Approximate values from a learned model (not first-principles results):

- K5NbO5 (space group C2/c): ML-DFT-r2SCAN hole mass 16.9 m_e
- LaYNi2O7 (space group Imma): ML-r2SCAN+U+rVV10 hole mass 1.38 m_e
- Cu3SbS3 (space group P21/c): ML-r2SCAN+rVV10 hole mass 1.25 m_e
- Zr5Ag10Se9O6 (space group Cc): ML-DFT-r2SCAN hole mass 1.27 m_e
- KLa(CO3)F2 (space group Fddd): ML-DFT-r2SCAN hole mass 6.1 m_e
- RbHf3Ga2F19 (space group P1): ML-r2SCAN+rVV10, averaged at 300 K mean hole mass 28.4 mₑ
- Sr2CuO2F2 (space group I4/mmm): ML-r2SCAN+U hole mass 0.53 m_e
- Si14H17BrN2O3 (space group P-1): ML-r2SCAN+rVV10 hole mass 4.7 m_e